Output of a DFT surrogate.

Na3Nd3Ge3Se8S4 (P21); ML-r2SCAN+rVV10; ΘD: 208 K
V2PtAl2 (No. 197); ML-r2SCAN; ε2 at 633 nm: 22.6
LuRuPF (No. 129); ML-r2SCAN; product of resistivity and electron mean free path along the least favourable axis: 157 ×10⁻¹⁶ Ω m²
Hf15Al2VP8 (No. 156); ML-r2SCAN; Debye velocity: 3.07 km s⁻¹
LaCo5P3 (Pnma); ML-r2SCAN; largest sphere-integrated spin magnetisation: 1.20 Bohr magnetons
RbCuZnTe2 (No. 119), at a temperature of 300 K; ML-r2SCAN; median heat-carrier MFP: 10.1 nm
Ti2Fe3Si (No. 194); ML-r2SCAN; max. phononic bandgap width: 16 cm⁻¹
Pd5Au4In (No. 129); ML-r2SCAN; Im ε_inter at ħω = 3 eV: 9.6
NiGe3Sr6 (No. 182); ML-r2SCAN; ωp,max: 1.44 eV
Sr3LuN3 (No. 14), (10-1) facet; ML-r2SCAN; predicted E_gap at the surface: 0.45 eV
LaSc2Pt2 (No. 139); ML-r2SCAN; R_min at the reflectivity dip: 29.8 %
TiWO5 (No. 173); ML-r2SCAN+U shifted to the HSE06 gap; optical absorption edge at 1 μm⁻¹ (direct transitions only): 4.06 eV
ordered Hg0.25Cd0.75Te (No. 140); ML-HSE06; predicted smallest valence-to-conduction band separation at the same k-point: 1.04 eV
TlAsS2 (No. 4); ML-r2SCAN + spin-orbit coupling; spin-splitting energy ΔE (VB): 7.16 meV
OsAs2 (Pnnm); ML-r2SCAN; lattice vibrational free energy at 100 K: 34.9 meV atom⁻¹
Sn2Ag2Ga3 (Cmcm); ML-r2SCAN; Im ε_inter at ħω = 1.25 eV: 57.0